# A fitted model's guesses for materials that may not exist

Q: What does ML-r2SCAN give for NiTiRu$_2$ (Fm-3m)?
A: The plasmonic quality −ε1/ε2 at 633 nm is 0.1.

Q: What does ML-r2SCAN give for Al$_2$CuSi$_3$Ag$_5$Au$_{10}$ (Amm2)?
A: The plasmonic quality −ε1/ε2 at 633 nm is 0.6.